formula; space group; method; mean linear thermal expansion coefficient at room temperature from r2SCAN [10⁻⁶/K]
Dy3AlC; Pm-3m; ML-r²SCAN, quasi-harmonic to first order; 7.5